Estimated by a model fitted to DFT

| Formula | Space group | Case | Theory | Migration barrier [eV] |
|---|---|---|---|---|
| diamond-cubic C | - | molybdenum–vacancy pair moving on the carbon sublattice, q = 0 | ML-predicted r2SCAN | 8.51 |
| 4H-SiC | - | cadmium–vacancy pair moving on the silicon sublattice, q = +2 | estimated HSE06 | 4.63 |
| rutile GeO2 | - | iron–vacancy pair moving on the germanium sublattice, q = -5 | ML-estimated HSE06 | 2.47 |
| BeO | P63mc | N migration by the vacancy mechanism, wurtzite, on O's site, paired with a vacancy of O, charge 0 | ML-predicted r2SCAN | 3.86 |